ML estimates for known or invented materials (not simulated directly).

When Va_Ba migration in Ba3LaTi2N4F5 in #8 (ion charge: 2, path: the easiest) is calculated with ML-HSE06 on a learned potential's paths, the diffusion barrier is 1.52 eV. When ThAg2Na2Te4 in #12 is calculated with ML-r²SCAN+rVV10, the rigidity modulus is 12.9 GPa. We ran ML-r2SCAN on ZrTi3Ni2 in C2/m and found that its rigidity modulus is 44.0 GPa. When Lu2LaO3N in #4 is calculated with ML-r²SCANh, the optical permittivity ε_opt is 4.75. We ran ML-r²SCAN+U+rVV10 on Sn6V2La6Ca2O25 in #227 and found that its bulk modulus B0 is 165 GPa. We ran ML-r2SCAN on a Li/β-Ga2O3(100) stack and found that its interface energy E_int is -6.17 J/m². When In0.25Ga0.75As0.625P0.375/Al0.5625Ga0.4375As0.625Sb0.375 on InP(001) is calculated with ML-HSE06 + SOC (remark: this method failed a lab check), the hole barrier from In0.25Ga0.75As0.625P0.375 into Al0.5625Ga0.4375As0.625Sb0.375 is -0.07 eV. We ran ML-r²SCAN+rVV10 on melt-quenched amorphous Se43Ge28Sb18Al11 (remark: a learned potential made the glass) and found that its mass density is 4.83 g/cm³. When a V/AlN(0001) stack is calculated with ML-r²SCAN with HSE06 band edges (remark: this method failed a lab check), the Schottky barrier Φn is 2.77 eV. When CuLiCO3 in #14 is calculated with ML-r2SCAN, the average electron effective mass is 1.88 m₀. We ran ML-r²SCAN+rVV10 with HSE06 band edges on Na(110)/Ta3N5(110) (pseudobrookite structure) and found that its Schottky barrier Φn is 0.02 eV. We ran ML-r2SCAN on Ga6Ir5 in #71 and found that its rigidity modulus is 79 GPa.